Crystal & Symmetry & Method & Remark & Estimated bandgap [eV] \\
\hline
AlGaFeDyO6 & P-1 & ML-DFT-HSE06 & 4f levels left out & 3.77 \\
Pb2MgWO6 (PMW) & Pnma & ML-DFT-HSE06 & - & 3.42 \\
Nb4Gd3O3 & I4/mmm & ML-DFT-HSE06 & - & 0.00 \\
Ta4IrIn3Bi7CdO28 & P1 & ML-DFT-HSE06 & - & 1.92 \\
V2LaSr3O8 & Amm2 & ML-DFT-HSE06 & - & 1.30 \\
HgAg3F6 & R3 & ML-DFT-HSE06 & - & 0.08 \\
Zr2P2O7 & C2/c & ML-GW (G0W0 from HSE06) & - & 5.04 \\
Pd2MnS6 & P-31m & ML-DFT-HSE06 & - & 0.58 \\